# A fitted model's guesses for possibly hypothetical materials (not simulated directly)

Formula	Symmetry	Case	Theory	E_vac − E_VBM [eV]
Hg3Cd4Te6I2	Cm	(201) surface	ML-r²SCAN	5.66
KCdAs (potassium cadmium arsenide)	P4/nmm, No. 129	(001) face	ML-r²SCAN	1.97